Compound; Space group; Method; Estimated bandgap [eV]
CaLaNiTaO6; F-43m; ML-HSE06; 4.88